Estimated by a model fitted to DFT

| Crystal | Theory | Remark | Work of separation [J/m²] |
|---|---|---|---|
| film of hexagonal LaCu2(10-10) on B2 TiRe(110) | ML-estimated r2SCAN+rVV10 | - | 3.7 |
| film of bcc W(110) on monoclinic PaOBr3(10-1) | ML-estimated r2SCAN+rVV10 | this method failed a lab check: work of separation | 0.8 |
| film of cubic RbCl(110) on cubic GaN(110) | ML-estimated r2SCAN+rVV10 | - | 0.7 |
| film of L12 CuAu3(100) on cubic ScPd3(100) | ML-estimated r2SCAN+rVV10 | - | 4 |